Approximate values: calculated results with some random noise added.

Entry for a rhombohedral Ga$_2$O$_3$(0001)/trigonal MgBr$_2$(0001) heterostructure: approximate r2SCAN+rVV10 with HSE06 band edges E$_c$(Ga$_2$O$_3$) - E$_c$(MgBr$_2$) = about -0.86 eV.
Q: What is the approximate DFT (r2SCAN) energy change on moving the impurity from the main interface site to the Ga site in the first atomic layer of GaAs for interfacial Mn occupying Ga or In lattice sites in the In$_{0.25}$Ga$_{0.75}$As/GaAs(001) heterostructure (1.56 x 10^14 cm^-2)? A: about 0.22 eV.
For reference, the approximate DFT (r2SCAN) max. E$_{TS}$ over solute jumps for diffusion of nitrogen-site carbon via nitrogen vacancies in rock-salt TiN is about 4.43 eV.
Approximate hybrid DFT (HSE06) | the C$_\text{O}$–Ga$_\text{Zr}$ complex in monoclinic ZrO$_2$ | metastable (4+/3+) thermodynamic transition level below the conduction band edge | about 4.0 eV
Our approximate hybrid DFT (HSE06) estimate of the metastable donor ionization energy (1+/0) for the O$_\text{N}$–O$_\text{N}$ complex in wurtzite AlN is 0.62 eV.
Q: What is the approximate hybrid DFT (HSE06) max. E$_{TS}$ over solute jumps for diffusion of oxygen-site carbon via oxygen vacancies in α-quartz GeO$_2$ (neutral, unpaired electrons: 2)? A: 2.4 eV.
Applied to Zn$_{0.625}$Mg$_{0.375}$S$_{0.5}$Se$_{0.5}$/GaAs grown on GaAs(110), approximate HSE06+SOC gives the E$_v$(Zn$_{0.625}$Mg$_{0.375}$S$_{0.5}$Se$_{0.5}$) - E$_v$(GaAs) as about -1.6 eV.
The donor ionization energy (1+/0) that approximate hybrid DFT (HSE06) assigns to the Sc$_\text{Mg}$–v$_\text{Mg}$ complex in cubic MgO (No. 225) is 6.6 eV.
Approximate DFT (r2SCAN) predicts the E$_{seg}$ (relative to bulk Si$_{0.75}$Ge$_{0.25}$) for F as an interstitial at the interface of Si on Si0.75Ge0.25(001) (1.66×10¹⁴ per cm²) (remark: the alloy is an ordered stand-in) to be -0.04 eV.
In the case of the S-decorated Σ17(410) boundary in Cu (interstitial position 1), the average segregation energy per defect from approximate DFT (r2SCAN) is -0.83 eV.
In the case of B$_\text{i}$ migration in tetragonal ZrO$_2$ (+3 charge state) (remark: With this defect the whole of the smaller supercell can distort from the tetragonal structure, and fall in r2SCAN by 0.2 eV), the E$_m$ (3D, upper bound) from approximate DFT (r2SCAN) is about 1.91 eV.
Estimated E$_m$ (3D, upper bound) for Bi migration by the vacancy mechanism in SiC (P63mc, 4H, on Si's site, paired with a vacancy of Si, charge +1, unpaired electrons: 2) (approximate DFT (r2SCAN)): 7.16 eV.
The approximate DFT (r2SCAN) number for the formation energy ΔE$_f$ per vacancy of diffusion of molybdenum-site chromium via molybdenum vacancies in bcc Mo is about 3.4 eV.
Modelling an orthorhombic Cs$_2$Se$_3$(010)/tetragonal BaTiO$_3$(100) heterostructure with approximate r2SCAN+rVV10 with HSE06 band edges, one finds that the E$_c$(Cs$_2$Se$_3$) - E$_c$(BaTiO$_3$) is about 1.00 eV.
